Machine-learning estimates, not calculations

surrogate HSE06 run on GaAs, Cr in interstitial configuration in charge state +2, zinc-blende finished: diffusion barrier = 0.68 eV
surrogate HSE06 run on monoclinic ZrO2 in P21/c, 1NN complex of the Ba_Zr substitutional defect with the In_Zr substitutional defect finished: equilibrium binding energy at the conduction band's bottom = -0.1 eV
surrogate HSE06 run on beta-Si3N4, first-neighbour pair formed by an extra H atom between lattice sites and a single K interstitial (remark: shallow levels aren't counted) finished: +2/0 charge-state transition energy above the VBM = 2.47 eV
ML-estimated HSE06 hybrid DFT run on cubic BAs in F-43m, Na on B's site next to interstitial vanadium (V, which isn't a vacancy) finished: binding energy (neutral pair from neutral constituents, positive if bound) = 2.05 eV